{"formula": "La2MgTe4", "sg": "I-42d", "xc": "ML-r²SCAN+rVV10 shifted to the HSE06 gap", "refractive index at 589 nm": 3.89}